Formula & Symmetry & System & Functional & Remark & Result \\
\hline
(112)-oriented Y₇InN₇ surface & #123 & - & an ML model of the study of adsorption in HSE06 (starting from r2SCAN's structures) & - & adsorption energy of H by HSE06 -0.99 eV \\
amorphous Fe₀.₇₂Ni₀.₂B₀.₀₈ alloy & - & - & ML-r²SCAN & a learned potential made the glass; the modulus is about 15% above a fully relaxed glass's & Young's modulus 146 GPa \\
GaAs/GaAs0.75Sb0.25 on Al0.4375Ga0.5625As(110) & - & - & ML-HSE06 with spin–orbit coupling & this method failed a lab check & electron barrier from the first layer into the second 0.06 eV \\
chalcopyrite MgGeAs₂ & - & manganese replacing germanium & an ML model of the study of a defect (r2SCAN, against HSE06's band edges, with one trapped carrier's self-interaction removed) & further charges may be stable & defect's formation energy in mid-gap, under the growth that favours it 1.13 eV \\